Estimated by a model fitted to DFT

Within ML-estimated r2SCAN+rVV10, Fm-3m Ir2P(111) on Pm-3m FeCo(110) is found to have a work of separation of 3.7 J m⁻².

P4/mmm NbRu(110) on I4/mmm NbPd3(001) was studied in ML-estimated r2SCAN+rVV10, where its work of separation equals 5.24 J m⁻².

tetragonal MoO2 (100) on a cubic SrHg (110) substrate was studied in ML-estimated r2SCAN+rVV10, where its work of separation equals 1.79 J m⁻².

Within ML-estimated r2SCAN+rVV10, Fm-3m Ir2P(100) on I4/mcm CuAl2(101) is found to have a work of separation of 5.18 J m⁻².

Within ML-estimated r2SCAN+rVV10, tetragonal ZrAl3 (001) on a cubic PbS (100) substrate (remark: this method failed a lab check: work of separation) is found to have a work of separation of 1.15 J m⁻².

rhombohedral TlSbTe2 (01-12) on a tetragonal BaO2 (001) substrate was studied in ML-estimated r2SCAN+rVV10, where its work of separation equals 0.27 J m⁻².

Within ML-estimated r2SCAN+rVV10, rhombohedral Sb (0001) on a cubic LaPt2 (110) substrate is found to have a work of separation of 1.59 J m⁻².

Within ML-estimated r2SCAN+rVV10, cubic ZrRu (111) on a cubic GaAs (111)B substrate (remark: this method failed a lab check: work of separation) is found to have a work of separation of 3.35 J m⁻².

Within ML-estimated r2SCAN+rVV10, tetragonal FePd (001) on a Cu3Au-type NbIr3 (100) substrate is found to have a work of separation of 6.5 J m⁻².

Within ML-estimated r2SCAN+rVV10, orthorhombic Cu2GeTe3 (010) on a tetragonal Sn (100) substrate is found to have a work of separation of 0.56 J m⁻².

Within ML-estimated r2SCAN+rVV10, face-centered cubic Ag (111) on a CrB-type NiB (111) substrate is found to have a work of separation of 2.34 J m⁻².

Within ML-estimated r2SCAN+rVV10, tetragonal TiAl3 (001) on a body-centered cubic K (100) substrate is found to have a work of separation of 0.89 J m⁻².

P63/mmc Mg(0001) on C2/m CoGe(001) was studied in ML-estimated r2SCAN+rVV10, where its work of separation equals 2.45 J m⁻².

Within ML-estimated r2SCAN+rVV10, cubic AuZn (100) on a CrB-type TaB (111) substrate is found to have a work of separation of 3.09 J m⁻².

Within ML-estimated r2SCAN+rVV10, hexagonal Pt2Ge (11-21) on a D019 Ti3Al (0001) substrate is found to have a work of separation of 4.45 J m⁻².

Pm-3m TmIn3(110) on Pm-3m ZrRh3(110) was studied in ML-estimated r2SCAN+rVV10, where its work of separation equals 3.57 J m⁻².

Within ML-estimated r2SCAN+rVV10, NaCl-type ErAs (100) on a cubic RuS2 (100) substrate (remark: this method failed a lab check: work of separation) is found to have a work of separation of 1.54 J m⁻².

Within ML-estimated r2SCAN+rVV10, zircon-type TaBO4 (110) on a cubic CsPbCl3 (100) substrate is found to have a work of separation of 0.41 J m⁻².

Within ML-estimated r2SCAN+rVV10, cubic SrPd2 (100) on a hexagonal LaCu2 (10-11) substrate is found to have a work of separation of 2.34 J m⁻².

Within ML-estimated r2SCAN+rVV10, orthorhombic WP2 (111) on a cubic TiIr3 (100) substrate is found to have a work of separation of 4.07 J m⁻².

Within ML-estimated r2SCAN+rVV10, tetragonal AgInS2 (101) on a defect chalcopyrite ZnIn2Te4 (100) substrate is found to have a work of separation of 0.53 J m⁻².

Within ML-estimated r2SCAN+rVV10, hexagonal Mg (10-11) on a trigonal Tm2O2S (01-11) substrate (remark: this method failed a lab check: work of separation) is found to have a work of separation of 1.31 J m⁻².

Pm-3m RuAl(100) on P6/mmm YGa2(0001) was studied in ML-estimated r2SCAN+rVV10, where its work of separation equals 4.7 J m⁻².

orthorhombic VB (010) on a rhombohedral RbSmO2 (10-14) substrate was studied in ML-estimated r2SCAN+rVV10 (remark: this method failed a lab check: work of separation), where its work of separation equals 1.43 J m⁻².

hexagonal TaSi2 (0001) on an apatite Ca5P3O12F (0001) substrate was studied in ML-estimated r2SCAN+rVV10 (remark: this method failed a lab check: work of separation), where its work of separation equals 1.08 J m⁻².

rhombohedral perovskite PrAlO3 (01-12) on an orthorhombic GeAsSe (001) substrate was studied in ML-estimated r2SCAN+rVV10, where its work of separation equals 0.54 J m⁻².

tetragonal Mo2N (001) on a cubic perovskite RbCaF3 (100) substrate was studied in ML-estimated r2SCAN+rVV10 (remark: this method failed a lab check: work of separation), where its work of separation equals 1.4 J m⁻².

M'-type GdTaO4 (11-1) on a tetragonal Na2HgO2 (001) substrate was studied in ML-estimated r2SCAN+rVV10, where its work of separation equals 0.59 J m⁻².

cubic YZn (100) on a tetragonal CuAl2 (110) substrate was studied in ML-estimated r2SCAN+rVV10, where its work of separation equals 2.78 J m⁻².

cubic LuPd (110) on an antifluorite Rh2P (110) substrate was studied in ML-estimated r2SCAN+rVV10, where its work of separation equals 3.36 J m⁻².

Within ML-estimated r2SCAN+rVV10, orthorhombic HfSi2 (021) on a cubic Cu3NbSe4 (110) substrate (remark: this method failed a lab check: work of separation) is found to have a work of separation of 1.11 J m⁻².

Within ML-estimated r2SCAN+rVV10, cubic Co2MnSi (111) on a cubic V3Ge (111) substrate is found to have a work of separation of 5.39 J m⁻².